Machine-learning estimates, not calculations

Within ML-estimated HSE06, As occupying one Te site next to Ag at a site normally held by Cd in zinc-blende CdTe is found to have a pair binding energy for a Fermi level at the valence band's top of 0.41 eV.
Within ML-HSE06, the As_Si-Bi_Si complex in 4H-SiC (P63mc) is found to have a complex binding energy with E_F at mid-gap of -0.44 eV.
W at a site normally held by B adjacent to a single Hf atom replacing B in cubic BN was studied in estimated HSE06, where its defect-pair binding energy for Hf_B(+1) + W_B(+3) → Hf_B–W_B(+4) equals -1.7 eV.
The As_Ge-Li_i pair in diamond-cubic Ge (Fd-3m) was studied in ML-estimated HSE06, where its binding energy in the neutral charge state equals 0.05 eV.